Task: estimate the ML-r2SCAN+rVV10 result for MgTiO3 (10−14) covered by CuPd (110).
Answer: spacing 1.67 Å